Sc8Ni3Mo3Ir4 (Cmmm, no. 65) by ML-r2SCAN => ω_p 3.27 eV
Cs3K2Na6TlGe68 (P-42m, no. 111) by ML-r2SCAN => ω_p 1.64 eV
Rb2AgIn7 (P-4m2, no. 115) by ML-r2SCAN => ω_p 4.43 eV
Li2Ca2Pd2H (P-4m2) by ML-r2SCAN => ω_p 4.02 eV
AlTi15O32 (Cmmm, no. 65) by ML-r2SCAN+U => ω_p 0.92 eV
CaPdGe3 (P2/m, no. 10) by ML-r2SCAN => ω_p 4.30 eV
Y3In3Ir4Rh9 (Cmcm, no. 63) by ML-r2SCAN => ω_p 2.96 eV
Gd4GaCu4Sn (Immm, no. 71) by ML-r2SCAN => ω_p 2.73 eV
LuCu3 (Pm-3m, no. 221) by ML-r2SCAN => ω_p 5.89 eV
NiPS (Pmn21, no. 31) by ML-r2SCAN => ω_p 3.50 eV
Sc8Co5Ni5 (P4/mmm) by ML-r2SCAN => ω_p 3.97 eV
TiAu5Zn4 (P4/mmm, no. 123) by ML-r2SCAN => ω_p 6.63 eV
Fe6RhIr5 (C2/m) by ML-r2SCAN => ω_p 3.07 eV
Hf3Co8Zn (R3m) by ML-r2SCAN => ω_p 2.71 eV
La6SnSb5 (C2/m, no. 12) by ML-r2SCAN+rVV10 => ω_p 2.36 eV
V3W4Mn (P4/mmm, no. 123) by ML-r2SCAN => ω_p 5.46 eV
Sc3Al (Pm-3m, no. 221) by ML-r2SCAN => ω_p 3.02 eV
YZr2Ru3 (Cmcm) by ML-r2SCAN => ω_p 4.32 eV
Zn7AgPt24 (Immm, no. 71) by ML-r2SCAN => ω_p 4.31 eV
VNiIr2 (P4/mmm, no. 123) by ML-r2SCAN => ω_p 4.75 eV
ScPtRhPbSe6 (P-3m1, no. 164) by ML-r2SCAN, from the Fermi surface => ⟨ħω_p⟩ 1.44 eV
Ca2LaIn9Ir3 (Pnma) by ML-r2SCAN => ω_p 2.56 eV
Ba2Ni2Si2C (C2/m, no. 12) by ML-r2SCAN => ω_p 3.18 eV
Zn2Mn3Co (R-3m, no. 166) by ML-r2SCAN => ω_p 2.93 eV
LaTaAsO5 (P21/m) by ML-r2SCAN => ω_p 1.65 eV
CaIr3B2 (P6/mmm, no. 191) by ML-r2SCAN => Drude plasma frequency calculated with r2SCAN 4.37 eV
CaRuSi2 (P21/m, no. 11) by ML-r2SCAN => ω_p 3.71 eV
Mg2Cr5Pd (Pbam) by ML-r2SCAN => ω_p 2.55 eV
Rb2MnV3S8 (R-3, no. 148) by ML-r2SCAN+D4, from the Fermi surface => ⟨ħω_p⟩ 0.90 eV
Y2ScGa6 (P6/mmm, no. 191) by ML-r2SCAN => ω_p 4.51 eV
CaMg8Pd4 (I4/mmm) by ML-r2SCAN => ω_p 5.37 eV
Sc6Ru5Sn (Immm, no. 71) by ML-r2SCAN => ω_p 3.79 eV